Machine-learning estimates, not calculations

compound & method & work of separation [J/m2] \\
\hline
Nb₃Ge(100) [Pm3̄n] covered by Y₃Ge₄(001) [Cmcm] & surrogate r2SCAN+rVV10 & 2.9 \\
Fm-3m Li2Te(110) on I4/mmm Sr3Ti2O7(001) & surrogate r2SCAN+rVV10 & 0.5 \\